Estimates from a network trained on simulations for materials that may not exist (not first-principles results)

MgGaNiS3 [Pnma] by ML-r2SCAN meta-GGA → predicted VBM–CBM gap 0.2 eV
hexagonal Zr₃Ga₈PbC₂ [P6₃/mmc] by ML-r2SCAN meta-GGA → resistivity ρ at 300 K 35 micro-ohm cm
Tl2FeVF6 [I4/mmm] by ML-r²SCAN+U+rVV10 → electron effective mass 0.5 m_0
Sc2Ga6Sn2As2O7 [P-4m2], (111) surface by ML-r2SCAN meta-GGA → vacuum work function 4.2 eV
orthorhombic Na₂CoGeO₄ [Pmn2₁], neutral O vacancy, under oxygen-rich conditions by ML-r²SCAN+U → formation energy E_f 4.1 eV
tetragonal BiMg₂HgAl₅S₉ [I4₁/a] by ML-r²SCAN+rVV10 → predicted VBM–CBM gap 1.9 eV
Si₀.₇₈₁₂₅Ge₀.₂₁₈₇₅/GaAs heterojunction, coherently strained to (001)-oriented GaAs by ML-HSE06 + spin-orbit coupling (remark: this method failed a lab check) → Ev(first layer) - Ev(second layer) 0.0 eV
(11̄1)-oriented triclinic PbCo₂(AsO₄)₂ surface [P1̄], from the bulk band edges by ML-r²SCAN+U → ionization energy 7.1 eV